Estimates for ideal, clean interfaces

According to surrogate r²SCAN+rVV10, ZrSi2 (001) covered by W (110) (remark: this method has passed no lab check, and failed one on pairs that react) has an ideal work of separation of 4.13 J/m².
According to surrogate r²SCAN+rVV10, the FeCo (110)/tetragonal PbTiO3 (100) interface (remark: this method failed a lab check: work of separation) has an ideal work of separation of 1.64 J/m².
According to surrogate r²SCAN+rVV10, P63/m Nb3Se4(10-10) on Fm-3m NaI(100) (remark: this method failed a lab check: work of separation) has an ideal work of separation of 0.53 J/m².
At the surrogate r²SCAN+rVV10 level, the tetragonal BaTiO3 (110)/KTaO3 (110) interface shows an ideal work of separation of 2.92 J/m².
According to surrogate r²SCAN+rVV10, the MoP (10-10)/CuAl (001) interface has an ideal work of separation of 2.2 J/m².
According to surrogate r²SCAN+rVV10, P63/mmc V2AlC(0001) on R-3c LaAlO3(11-20) (remark: this method failed a lab check: work of separation) has an ideal work of separation of 2.13 J/m².
According to surrogate r²SCAN+rVV10, the NbTe2 (10-1)/Pd2Si (11-21) interface has an ideal work of separation of 0.82 J/m².
At the surrogate r²SCAN+rVV10 level, the Ta4AlC3 (0001)/Ge (100) interface (remark: this method failed a lab check: work of separation) shows an ideal work of separation of 3.1 J/m².
At the surrogate r²SCAN+rVV10 level, Pm-3m TbZn(110) on Pm-3m ZrRh3(110) shows an ideal work of separation of 4 J/m².
At the surrogate r²SCAN+rVV10 level, the TiSi2 (010) [Fddd]/Pt3Ge (101) interface shows an ideal work of separation of 3.68 J/m².
According to surrogate r²SCAN+rVV10, the InNbO4 (010)/ZnO2H2 (101) interface has an ideal work of separation of 0.96 J/m².
At the surrogate r²SCAN+rVV10 level, the Ta4AlC3 (0001)/K3AuO (100) interface (remark: this method failed a lab check: work of separation) shows an ideal work of separation of 1.33 J/m².
According to surrogate r²SCAN+rVV10, the LaZn (110)/cubic NbN (100) interface has an ideal work of separation of 2.12 J/m².
According to surrogate r²SCAN+rVV10, the TaNi3 (010)/InTe (100) interface has an ideal work of separation of 2.81 J/m².
At the surrogate r²SCAN+rVV10 level, Ta3N5 (110) covered by Pb (001) (remark: this method failed its lab check) shows an ideal work of separation of 0.65 J/m².
At the surrogate r²SCAN+rVV10 level, the YPt3 (100)/CaNb2O4 (100) interface (remark: this method failed a lab check: work of separation) shows an ideal work of separation of 2.32 J/m².
According to surrogate r²SCAN+rVV10, the LuTaO4 (010)/K2Se3 (100) interface has an ideal work of separation of 0.42 J/m².
According to surrogate r²SCAN+rVV10, the MgAu (110)/MgI2 (0001) interface (remark: this method failed a lab check: work of separation) has an ideal work of separation of 0.28 J/m².
At the surrogate r²SCAN+rVV10 level, the Ta2Ni (110)/YNi2 (111) interface shows an ideal work of separation of 4.3 J/m².
At the surrogate r²SCAN+rVV10 level, the Hf (10-11)/RbLaS2 (10-11) interface (remark: this method failed a lab check: work of separation) shows an ideal work of separation of 1.25 J/m².
According to surrogate r²SCAN+rVV10, the Ti3Ge (110)/MgCu2 (111) interface has an ideal work of separation of 2.95 J/m².
At the surrogate r²SCAN+rVV10 level, the Co2FeGa (111)/TiSi2 (001) [Fddd] interface shows an ideal work of separation of 4.48 J/m².
At the surrogate r²SCAN+rVV10 level, the RuB2 (001)/TiSi2 (010) [Fddd] interface shows an ideal work of separation of 3.77 J/m².
According to surrogate r²SCAN+rVV10, Fd-3m MgCu2(100) on Fm-3m Ni(111) has an ideal work of separation of 3.11 J/m².